Estimates for ideal, clean interfaces

- hexagonal Ru(0001) grown on perovskite GdGaO₃(110): ML-predicted r2SCAN+rVV10 (remark: this method failed a lab check: work of separation) work of separation 1.74 J/m^2
- hexagonal WN(0001) grown on tetragonal YSi₂(001): ML-predicted r2SCAN+rVV10 work of separation 4.34 J/m^2
- cubic FeNi₃(100) grown on monoclinic NbTe₂(101̄): ML-predicted r2SCAN+rVV10 work of separation 2.11 J/m^2
- orthorhombic YGe(001) grown on orthorhombic P(010): ML-predicted r2SCAN+rVV10 (remark: this method failed a lab check: work of separation) work of separation 1 J/m^2
- tetragonal TiSb₂(112) grown on wurtzite-derived Zn₂PN₃(100): ML-predicted r2SCAN+rVV10 (remark: this method failed a lab check: work of separation) work of separation 1.43 J/m^2
- rhombohedral MgPSe₃(0001) grown on trigonal Hf₂N₂S(0001): ML-predicted r2SCAN+rVV10 work of separation 0.46 J/m^2
- P63/mcm Hf5Si3(10-10) on Pm-3m TiIr3(100): ML-predicted r2SCAN+rVV10 work of separation 6.15 J/m^2
- B2 YAg(100) grown on rock-salt KF(100): ML-predicted r2SCAN+rVV10 (remark: this method failed a lab check: work of separation) work of separation 0.86 J/m^2
- cubic YB₁₂(100) grown on trigonal Ta₂C(0001): ML-predicted r2SCAN+rVV10 work of separation 5.26 J/m^2
- Pnma MoGe2(101) on P-3m1 Ac2O3(0001): ML-predicted r2SCAN+rVV10 (remark: this method failed a lab check: work of separation) work of separation 1.51 J/m^2
- P63/mmc Hf3Al3C5(0001) on R-3 ScCl3(0001): ML-predicted r2SCAN+rVV10 (remark: this method failed a lab check: work of separation) work of separation 0.74 J/m^2
- PbFCl-type BaHCl(001) grown on β-PbF₂(111): ML-predicted r2SCAN+rVV10 work of separation 0.35 J/m^2
- D03 LaMg₃(100) grown on hexagonal Ti₅Si₃(0001): ML-predicted r2SCAN+rVV10 work of separation 2.29 J/m^2
- Fm-3m Co2FeSi(110) on P63mc ZnO(11-20): ML-predicted r2SCAN+rVV10 (remark: this method failed a lab check: work of separation) work of separation 2.23 J/m^2
- Im-3m Ir3Ge7(110) on Imma BaPbO3(121): ML-predicted r2SCAN+rVV10 (remark: this method failed a lab check: work of separation) work of separation 2.32 J/m^2
- CuAu(101)/NaF(110): ML-predicted r2SCAN+rVV10 (remark: this method failed a lab check: a work of adhesion's change between two substrates) work of separation 0.6 J/m^2
- hexagonal Hf₅Si₃(101̄0) grown on TiSi₂(021) (Cmcm): ML-predicted r2SCAN+rVV10 work of separation 3.72 J/m^2
- I41md TaP(101) on P-6m2 WC(10-10): ML-predicted r2SCAN+rVV10 work of separation 3.32 J/m^2
- P4/mmm FePt(100) on I41/amd MoB(001): ML-predicted r2SCAN+rVV10 work of separation 4.74 J/m^2
- P-3m1 CaMg2As2(0001) on Fddd Sc2S3(001): ML-predicted r2SCAN+rVV10 work of separation 0.76 J/m^2
- CoAl(110)/Y-terminated YB₂(112̄1): ML-predicted r2SCAN+rVV10 (remark: this method has passed no lab check, and failed one on pairs that react) work of separation 1.89 J/m^2
- Sb(0001)/zinc blende-type SiC(110): ML-predicted r2SCAN+rVV10 (remark: this method failed its lab check) work of separation 1.18 J/m^2
- hexagonal Ru(0001) grown on hexagonal CdSe(101̄0): ML-predicted r2SCAN+rVV10 (remark: this method failed a lab check: work of separation) work of separation 1.81 J/m^2
- trigonal Ti₆O(101̄0) grown on rhombohedral MgPdF₆(011̄2): ML-predicted r2SCAN+rVV10 (remark: this method failed a lab check: work of separation) work of separation 9.6 J/m^2
- CsCl-type NdCd(111) grown on PbFCl-type CaHBr(001): ML-predicted r2SCAN+rVV10 (remark: this method failed a lab check: work of separation) work of separation 0.37 J/m^2
- Td-WTe₂(001) grown on tetragonal CuGaS₂(101): ML-predicted r2SCAN+rVV10 (remark: this method failed a lab check: work of separation) work of separation 0.3 J/m^2
- cubic Li₂Se(110) grown on tetragonal K₂PtCl₄(201): ML-predicted r2SCAN+rVV10 work of separation 0.23 J/m^2
- orthorhombic YGe(111) grown on tetragonal Pd₄S(110): ML-predicted r2SCAN+rVV10 work of separation 3.29 J/m^2
- Cmcm LaRh(001) on I4/mmm Ba4As2O(101): ML-predicted r2SCAN+rVV10 (remark: this method failed a lab check: work of separation) work of separation 1.05 J/m^2
- trigonal PtSe₂(0001) grown on cubic C(110): ML-predicted r2SCAN+rVV10 (remark: this method failed a lab check: work of separation) work of separation 0.63 J/m^2
- cubic CdS(100) grown on α-NdB₃O₆(101̄): ML-predicted r2SCAN+rVV10 work of separation 0.5 J/m^2
- hexagonal Hf₅Al₃N(101̄1) grown on cubic Fe(110): ML-predicted r2SCAN+rVV10 work of separation 3.54 J/m^2